Learned estimates of DFT results (not first-principles results):

With ML-r²SCAN+rVV10, we obtain for SrCu2S2 (space group Pnma) a mean lattice thermal conductivity with one isotope of each element at 300 K by the Boltzmann equation in r2SCAN of 1.28 W/(m K).

With ML-r²SCAN, we obtain for ScTl2GaPbO6 (space group C2, No. 5) (temperature: 300) a mean lattice thermal conductivity with one isotope of each element at 300 K by the Boltzmann equation in r2SCAN of 1.22 W/(m K).

With ML-r²SCAN, we obtain for Y2RuO6 (space group P21/c) (at 300 K) an isotopically pure lattice thermal conductivity of 3.13 W/(m K).

With ML-r²SCAN+rVV10, we obtain for Na5TaWS8 (space group P-4) (at 300 K) an isotopically pure lattice thermal conductivity of 0.52 W/(m K).

Calculations on magnesium tungsten molybdenum nitride (MgWMoN4) (space group P2/m, No. 10) (temperature: 300) with ML-r²SCAN yield a mean lattice thermal conductivity with one isotope of each element at 300 K by the Boltzmann equation in r2SCAN of 74 W/(m K).

Calculations on Na5ReN4 (space group Pmmn) (at 300 K) with ML-r²SCAN yield an isotopically pure lattice thermal conductivity of 3.3 W/(m K).

Calculations on yttrium lanthanum selenide (YLa3Se6) (space group P2_1/m, No. 11) (evaluated at temperature T = 300 K) with ML-r²SCAN yield an isotopically pure lattice thermal conductivity of 1.82 W/(m K).

With ML-r²SCAN, we obtain for PbSiS3 (space group P2_1/c, No. 14) a mean lattice thermal conductivity with one isotope of each element at 300 K by the Boltzmann equation in r2SCAN of 0.80 W/(m K).